crystal, symmetry, case, method, work function [eV]
ZrTa2Al4, I4/mmm, (100) surface, ML-DFT (r2SCAN), 4.37
V2AgAl(001) surface, "P4/nmm, tetragonal", -, ML-DFT (r2SCAN), 4.12
Ta4VSi3(100) surface, "I4/mcm, tetragonal", -, ML-DFT (r2SCAN), 4.26
Ba2Zn8CoAs2Pd(010) surface, "Cm, monoclinic", -, ML-DFT (r2SCAN), 3.50